Machine-learning estimates, not calculations

Compound & Symmetry & Case & Theory & Remark & Result \\
\hline
wurtzite GaN & P6$_3$mc, no. 186 & Hf$_{\mathrm{Ga}}$–As$_{\mathrm{N}}$ pair & ML-estimated hybrid DFT (HSE06) & - & binding energy of the complex (isolated defects minus complex) for As$_{\mathrm{N}}^{×}$ + Hf$_{\mathrm{Ga}}^{•}$ → (As$_{\mathrm{N}}$-Hf$_{\mathrm{Ga}}$)$^{•}$ -0.17 eV \\
rhombohedral AlLaO$_3$ & R-3c, no. 167 & Va$_{\mathrm{O}}$–P$_{\mathrm{La}}$ pair & surrogate hybrid DFT (HSE06) & shallow levels aren't counted & (+4/+2) charge transition level above the VBM 2.88 eV \\
α-Al$_2$O$_3$ & R-3c, no. 167 & Sr$_{\mathrm{Al}}$–Cu$_{\mathrm{Al}}$ pair & ML-estimated hybrid DFT (HSE06) & - & binding energy of the complex (isolated defects minus complex) for Fermi energy at the conduction band edge -0.54 eV \\
m-HfO$_2$ & - & N$_{\mathrm{i}}$–Be$_{\mathrm{i}}$ pair & ML-predicted hybrid DFT (HSE06) & - & binding energy of the complex (isolated defects minus complex) for Be$_{\mathrm{i}}^{••}$ + N$_{\mathrm{i}}^{••}$ → (Be$_{\mathrm{i}}$-N$_{\mathrm{i}}$)$^{••••}$ -0.63 eV \\
ordered Hf$_{0.5}$Zr$_{0.5}$O$_2$ & Pc, no. 7 & O$_{\mathrm{Zr}}$–Ca$_{\mathrm{Hf}}$ pair, chemically ordered alloy & surrogate hybrid DFT (HSE06) & - & binding energy of the complex (isolated defects minus complex) for Ca$_{\mathrm{Hf}}$′′ + O$_{\mathrm{Zr}}^{•}$ → (Ca$_{\mathrm{Hf}}$-O$_{\mathrm{Zr}}$)′ 1.17 eV \\
β-Ga$_2$O$_3$ & - & Sb$_{\mathrm{i}}$ migration, q = -1 & estimated hybrid DFT (HSE06) & - & migration barrier 0.46 eV \\
4H-CSi & - & Mg$_{\mathrm{Si}}$–B$_{\mathrm{Si}}$ pair & ML-predicted hybrid DFT (HSE06) & - & binding energy of the complex (isolated defects minus complex) for B$_{\mathrm{Si}}$′ + Mg$_{\mathrm{Si}}$′′ → (B$_{\mathrm{Si}}$-Mg$_{\mathrm{Si}}$)′′′ -0.86 eV \\
bromellite (BeO) & - & Va$_{\mathrm{O}}$–Nb$_{\mathrm{Be}}$ pair & ML-predicted hybrid DFT (HSE06) & shallow levels aren't counted & (+3/+2) charge transition level below the CBM 7.17 eV \\
hexagonal La$_2$O$_3$ & - & Li$_{\mathrm{i}}$–C$_{\mathrm{O}}$ pair & ML-estimated hybrid DFT (HSE06) & - & binding energy of the complex (isolated defects minus complex) for C$_{\mathrm{O}}^{••}$ + Li$_{\mathrm{i}}^{•}$ → (C$_{\mathrm{O}}$-Li$_{\mathrm{i}}$)$^{•••}$ -0.02 eV \\
diamond cubic Si & Fd-3m, no. 227 & K$_{\mathrm{i}}$–Va$_{\mathrm{Si}}$ pair & ML-predicted hybrid DFT (HSE06) & - & binding energy of the complex (isolated defects minus complex) for neutral defects 1.65 eV \\
CaF2 & Fm-3m & Sc on Ca's site next to Si on F's site & ML-hybrid DFT (HSE06) & shallow levels aren't counted & (+6/+4) charge transition level above the VBM 3.18 eV \\
rutile TiO2 & P42/mnm & Nb on Ti's site next to interstitial Cu & ML-estimated hybrid DFT (HSE06) & shallow levels aren't counted & (+2/+1) charge transition level below the CBM 0.26 eV \\